Machine-learning estimates, not calculations

| crystal | functional | remark | work of separation [J/m²] |
|---|---|---|---|
| fcc Al (100)/C-type Pr2O3 (100) | ML-r²SCAN+rVV10 | this method failed a lab check: work of separation | 1.18 |
| I4/mmm NbGa3(001) on Fdd2 Sr3P4(110) | ML-r²SCAN+rVV10 | this method failed a lab check: work of separation | 1.28 |
| Mo (110)/ReO3 (110) (rhenium trioxide type) | ML-r²SCAN+rVV10 | this method has passed no lab check, and failed one on pairs that react | 2.47 |
| cubic LaCd (100)/monoclinic Nb2Se3 (10-1) | ML-r²SCAN+rVV10 | - | 1.88 |
| cubic TmMg (100)/fcc Pt (111) | ML-r²SCAN+rVV10 | - | 4.99 |
| tetragonal LaOF (100)/perovskite YScO3 (001) | ML-r²SCAN+rVV10 | - | 1.54 |
| Rh (001)/NiSi2 (110) (fluorite type) | ML-r²SCAN+rVV10 | this method has passed no lab check, and failed one on pairs that react | 4.71 |
| monoclinic MgWO4 (110)/half-Heusler LiAlSi (110) | ML-r²SCAN+rVV10 | - | 0.84 |
| Al(111) on ZnGa2O4(001) (spinel structure) | ML-r²SCAN+rVV10 | this method failed a lab check: a work of adhesion's change between two substrates | 1.25 |
| Ce (111)/MgO (110) (rock salt type) | ML-r²SCAN+rVV10 | this method failed a lab check: a work of adhesion's change between two substrates | 2.26 |
| β-Mo2N (001)/tetragonal SrTiN2 (001) | ML-r²SCAN+rVV10 | this method failed a lab check: work of separation | 1.23 |
| P63/mmc PtSb(10-10) on Pmmn Cu3Al(100) | ML-r²SCAN+rVV10 | - | 1.63 |
| orthorhombic FeAl6 (100)/half-Heusler ZrCoBi (110) | ML-r²SCAN+rVV10 | this method failed a lab check: work of separation | 2.51 |
| trigonal Sc2C (0001)/fcc Pt (100) | ML-r²SCAN+rVV10 | - | 5.65 |
| F-43m LuNiSb(100) on P4/nmm LaCuOS(001) | ML-r²SCAN+rVV10 | - | 1.8 |
| C15 NdMg2 (110)/SiO2 (100) [I-42d] | ML-r²SCAN+rVV10 | this method failed a lab check: work of separation | 2.76 |